Calculated results with some random noise added

When a nearest-neighbor pair of a Ta_Hf substitution and a C_O substitution in monoclinic HfO2 is calculated with approximate HSE06, the complex binding energy for total charge +4 is -0.11 eV.